{"compound": "Ag4Ge2W7S28", "space_group": "R3", "method": "ML-DFT (r2SCAN)", "maximum phonon wavenumber [cm-1]": 483}
{"compound": "Ba3Sr3C4O14", "space_group": "P21/c", "method": "ML-DFT (r2SCAN)", "maximum phonon wavenumber [cm-1]": 1503}
{"compound": "tetragonal Ga4GeSb2Te", "space_group": "I-42m", "method": "ML-r2SCAN+rVV10", "maximum phonon wavenumber [cm-1]": 266}
{"compound": "orthorhombic Ba2HgS3", "space_group": "Pnma", "method": "ML-r2SCAN+rVV10", "maximum phonon wavenumber [cm-1]": 288}
{"compound": "orthorhombic Na4MnS4(SH)", "space_group": "Pnma", "method": "ML-DFT (r2SCAN)", "maximum phonon wavenumber [cm-1]": 2070}
{"compound": "cubic Nb3Fe2Ge", "space_group": "Fd-3m", "method": "ML-DFT (r2SCAN)", "maximum phonon wavenumber [cm-1]": 304}
{"compound": "tetragonal Co3Zn", "space_group": "P4/mmm", "method": "ML-DFT (r2SCAN)", "maximum phonon wavenumber [cm-1]": 297}
{"compound": "orthorhombic TlLuMnSe3", "space_group": "Cmcm", "method": "ML-r2SCAN+rVV10", "maximum phonon wavenumber [cm-1]": 252}
{"compound": "monoclinic Mg2Zn3Ge3P10", "space_group": "P21", "method": "ML-DFT (r2SCAN)", "maximum phonon wavenumber [cm-1]": 451}
{"compound": "orthorhombic Ce3Ti2Si4O18", "space_group": "Cmc21", "method": "ML-DFT (r2SCAN)", "maximum phonon wavenumber [cm-1]": 1114}
{"compound": "triclinic Y3AuS6", "space_group": "P-1", "method": "ML-DFT (r2SCAN)", "maximum phonon wavenumber [cm-1]": 368}
{"compound": "orthorhombic Ba4ZnSi2N6", "space_group": "Fddd", "method": "ML-DFT (r2SCAN)", "maximum phonon wavenumber [cm-1]": 916}
{"compound": "cubic Mo2As21Te6", "space_group": "Fm-3m", "method": "ML-DFT (r2SCAN)", "maximum phonon wavenumber [cm-1]": 254}
{"compound": "monoclinic HgH2P4O12", "space_group": "P21/c", "method": "ML-DFT (r2SCAN)", "maximum phonon wavenumber [cm-1]": 3031}
{"compound": "trigonal KZr2SbSe6", "space_group": "P-31m", "method": "ML-DFT (r2SCAN)", "maximum phonon wavenumber [cm-1]": 246}
{"compound": "Au3Ga5O12", "space_group": "Ia-3d", "method": "ML-DFT (r2SCAN)", "maximum phonon wavenumber [cm-1]": 754}
{"compound": "tetragonal Hf(CO3)2", "space_group": "I-42d", "method": "ML-DFT (r2SCAN)", "maximum phonon wavenumber [cm-1]": 1723}
{"compound": "monoclinic Ca6Pd2GeP", "space_group": "P21/c", "method": "ML-r2SCAN+rVV10", "maximum phonon wavenumber [cm-1]": 285}
{"compound": "orthorhombic Co3B2IrW3", "space_group": "Amm2", "method": "ML-DFT (r2SCAN)", "maximum phonon wavenumber [cm-1]": 607}
{"compound": "hexagonal GdHO2", "space_group": "P63/mmc", "method": "ML-r2SCAN+rVV10", "maximum phonon wavenumber [cm-1]": 3639}
{"compound": "monoclinic NiTeO4", "space_group": "P21/c", "method": "ML-r2SCAN+U", "maximum phonon wavenumber [cm-1]": 807}
{"compound": "orthorhombic SrCaLu2Ag2Se3S3", "space_group": "Cmcm", "method": "ML-r2SCAN+rVV10", "maximum phonon wavenumber [cm-1]": 308}
{"compound": "eveite Mn2(AsO4)(OH)", "method": "ML-DFT (r2SCAN)", "maximum phonon wavenumber [cm-1]": 3340}
{"compound": "rhombohedral Ra3MgPtO6", "space_group": "R-3c", "method": "ML-DFT (r2SCAN)", "maximum phonon wavenumber [cm-1]": 607}